## C$_5$H$_{13}$NO (No. 19), (001) slab, from the bulk band edges
ML-r2SCAN results
ionization energy: 5.69 eV

## silicon aluminum oxynitride glass (Si$_{0.54}$Al$_{0.46}$O$_{1.566}$N$_{0.136}$)
ML-r2SCAN results
remark: a learned potential made the glass
formation energy: -2.81 eV/atom